{"formula": "orthorhombic MgCuNb₂", "sg": "#62", "xc": "ML-DFT (r2SCAN)", "bulk modulus B_0 [GPa]": 119}
{"formula": "V2Ga5 on AlSb(110)", "xc": "ML-r²SCAN with HSE06 band edges", "remark": "this method failed a lab check", "Schottky barrier to the conduction band [eV]": 0.98}
{"formula": "orthorhombic Cu₄OI₂", "sg": "#68", "xc": "ML-DFT (r2SCAN)", "remark": "without LO-TO splitting", "highest Γ-point phonon frequency [cm^-1]": 562}
{"formula": "tetragonal CdMgTe₂", "sg": "#122", "xc": "an ML model of an optimally tuned hybrid with spin-orbit coupling", "predicted energy band gap [eV]": 2.81}
{"formula": "triclinic C₉H₁₃N₅S₂", "sg": "#2", "xc": "ML-DFT (r2SCAN)", "ε_s": 4.36}
{"formula": "orthorhombic Sr₃Si₃Os₂PtO₁₅", "sg": "#47", "xc": "ML-r²SCAN+U", "remark": "without LO-TO splitting", "highest Γ-point phonon frequency [cm^-1]": 1036}
{"formula": "rhombohedral Mg₂MnSnO₆", "sg": "#146", "xc": "ML-r²SCAN+U", "hole effective mass [mₑ]": 4.3}
{"formula": "melt-quenched amorphous Si₀.₅₄K₀.₃₂Na₀.₀₉P₀.₀₅O₁.₄₁", "xc": "ML-r²SCAN+rVV10", "remark": "a learned potential made the glass", "modulus of elasticity in tension [GPa]": 36.8}
{"formula": "HgₓMg₁₋ₓS (x = 0.25)/Al₀.₃₁₂₅Ga₀.₆₈₇₅As₀.₁₂₅Sb₀.₈₇₅ heterojunction, pseudomorphic on GaAs(001)", "xc": "ML-HSE06 + spin-orbit coupling", "remark": "this method failed a lab check", "conduction band offset ΔE_c (positive if lower in Hg₀.₂₅Mg₀.₇₅S) [eV]": 0.41}
{"formula": "tetragonal LiFePd₂O₄", "sg": "#129", "xc": "ML-DFT (r2SCAN)", "ε_s": 13.9}
{"formula": "V2AlC on Si(001)", "xc": "ML-r²SCAN with HSE06 band edges", "remark": "this method failed a lab check", "Schottky barrier to the conduction band [eV]": 0.41}
{"formula": "trigonal GaTiO₃", "sg": "#147", "case": "(11-21) facet", "xc": "ML-DFT (r2SCAN)", "IP [eV]": 6.27}